La6InGaAg6Ir6 (Immm) by ML-r²SCAN -> bare plasma frequency ωpl 2.72 eV
Mg2Ir3Ge2 (R-3m) by ML-r²SCAN -> bare plasma frequency ωpl 4.77 eV
Zr3AlN(021)/As2Te3(201) by ML-r2SCAN+rVV10 with HSE06 band edges (remark: this method failed a lab check) -> barrier height ΦBn 0.24 eV
MoV gate electrode on SiO2 by ML-r²SCAN (remark: a learned potential made the glass; this method failed a lab check) -> WF_eff 3.98 eV
Li3CdIn2O6 (C2/m) by ML-HSE -> predicted bandgap 0.00 eV
monolayer Bi2Te3 on Td-MoTe2 by ML-r2SCAN+rVV10 with HSE06 band edges (remark: this method failed a lab check) -> barrier height ΦBn -0.20 eV
ScTi4Si2N8 (R-3m), neutral vacant N site, N-rich by ML-r²SCAN -> formation energy E_f 3.16 eV
TiN(100)/1L MoS2 contact by ML-r2SCAN+rVV10 with HSE06 band edges (remark: this method failed a lab check) -> barrier height ΦBn 0.13 eV
Y(0001)/ZrO2(100) (polar orthorhombic hafnia type) stack by ML-r2SCAN+rVV10 (remark: this method failed a lab check) -> work of separation W_sep 2.47 J m⁻²
ZrTaTiCo3 (C2/m) by ML-r²SCAN -> room-temperature resistivity 51 μΩ cm
Rb2Pd3Se4 (Fmmm), P on Se's site by an ML model of the study of a defect (r2SCAN, against HSE06's band edges, with one trapped carrier's self-interaction removed) (remark: further charges may be stable) -> ΔEf of the defect at midgap under optimal growth conditions for its formation 1.04 eV
AcSc(PO4)2 (P-3m1) by ML-r²SCAN -> predicted bandgap 4.66 eV
SiS2 (silicon(IV) sulfide) (P2_1/c), substitutional Ga impurity at the Si site by ML-r2SCAN with HSE06 band edges (remark: further charges may be stable) -> (0/-1) defect level above the top of the valence band 1.10 eV
crystalline InC on amorphous ZrO2 with 2 O/nm² between them by ML-r²SCAN (remark: a learned potential made the glass) -> work of separation W_sep without relaxation 2.41 J m⁻²
YAg on c-BN(001) by ML-r²SCAN -> specific interface energy γi 2.02 J m⁻²
K4Sr2SiP4 (Cc), Se on P's site, in the growth that favours it most by ML-r2SCAN with HSE06 band edges (remark: further charges may be stable) -> midgap formation energy 0.55 eV
amorphous La67Cu21Pt7Al5 by ML-r²SCAN (remark: a learned potential made the glass) -> formation energy per atom -0.20 eV atom⁻¹
MnAlPa2O8 (C2/m), neutral vacant O site, O-rich by ML-r2SCAN+U -> formation energy E_f 3.22 eV
Bi3As3O11 (Pn-3), neutral vacant O site, O-rich by ML-r²SCAN -> formation energy E_f 2.05 eV
ZnMo2O7 (P-1) by ML-r²SCAN -> low-frequency dielectric constant 12.3
Sc5BaIn3 (P6_3/mcm) by ML-r²SCAN -> ΔEf -0.40 eV atom⁻¹
CsSi27Sb3 (Pmma), Sb on Cs's site by ML-HSE (remark: further charges may be stable) -> (+1/0) defect level above the top of the valence band 0.35 eV
Pt3Sn(111)/β-YF3-structured YF3(010) stack by ML-r2SCAN+rVV10 with HSE06 band edges -> barrier height ΦBn 4.38 eV
amorphous Sb72Ta28 oxynitride with 23% N by ML-HSE (remark: a learned potential made the glass) -> predicted energy gap including band tails 2.96 eV